Neural-network predictions for known or invented materials (not calculations):

ML-HSE06 hybrid DFT gives trigonal MgCd2As2 [P-3m1, #164] an electronic part of the relative permittivity (εel) of 12.9.

ML-r2SCAN+U gives monoclinic LiSrTiF6 [Cc, #9] a CBM effective mass of 35 mₑ.

ML-r2SCAN meta-GGA gives rhombohedral YCuZnAl [R3, #146] a predicted band-gap energy of 0.00 eV.

ML-r2SCAN meta-GGA predicts that antiperovskite Ti3AlN has a rigidity modulus of 59 GPa.

ML-r2SCAN+rVV10 gives rhombohedral CsSc3Zr4N8 [R-3m, #166] a formation enthalpy of -1.91 eV atom⁻¹.

ML-r2SCAN+rVV10 predicts that triclinic Ba3Sr3Te2S4 [P1, #1] has a CBM effective mass of 0.45 mₑ.

ML-r2SCAN+rVV10 with HSE06 band edges gives rhombohedral CaPdF6(01-12) covered by hexagonal Ti(10-10) (remark: this method failed a lab check) a barrier height ΦBn of 1.01 eV.

ML-HSE06 hybrid DFT predicts that Co on Ge's site in Ag2ZnGeSe4 [I-42m] (remark: further charges may be stable) has an acceptor level (0/-1) above Ev of 0.19 eV.